Machine-learning estimates, not calculations

Task: estimate the ML-predicted HSE06 result for Sb migration by the interstitial mechanism in YOF (R-3m) (rhombohedral, charge +1).
Answer: migration barrier 1.48 eV

Q: What does ML-predicted r2SCAN give for Re on interstitial sites [+3] in Si2N2O (orthorhombic)?
A: The migration barrier is 1.1 eV.

Q: What does ML-predicted r2SCAN give for Li migration by the vacancy mechanism in TiN (Fm-3m) (rock-salt, on N's site, paired with a vacancy of N)?
A: The migration energy is 3.32 eV.

Q: What does ML-r2SCAN give for Re atom at an interstitial site carrying total charge +1 in YF3 (Pnma) (orthorhombic)?
A: The energy barrier for diffusion (excluding formation) is 1.66 eV.

Task: estimate the surrogate r2SCAN result for Si_int carrying total charge +4 in CaF2 (fluorite-type).
Answer: hopping barrier for long-range diffusion 2.37 eV

Task: estimate the ML-HSE06 result for Ti_int carrying total charge -1 in silicon.
Answer: kinetic barrier to long-range diffusion 1.63 eV

Task: estimate the ML-estimated r2SCAN result for the -1 state of As substituting Mg and migrating via a Mg vacancy in rock-salt MgO.
Answer: migration barrier 2.43 eV

Q: What does ML-predicted r2SCAN give for interstitially diffusing Si [+4] in zinc-blende GaAs?
A: The migration barrier is 1.66 eV.

Q: What does ML-HSE06 give for S(O) diffusing via V(O), q = 0 in garnet Y3Al5O12?
A: The rate-limiting migration barrier is 3.93 eV.

Task: estimate the ML-predicted HSE06 result for the -2 state of the Te_C–V_C complex in diamond.
Answer: kinetic barrier to long-range diffusion 10.14 eV

Task: estimate the surrogate HSE06 result for mobile interstitial Zn in the 0 charge state in AlAs (F-43m) (zinc-blende).
Answer: long-range migration barrier 0.88 eV

Task: estimate the estimated r²SCAN result for diffusion of interstitial vanadium in zircon-type ZrSiO4 (I4_1/amd) (singly positive).
Answer: migration barrier 0.79 eV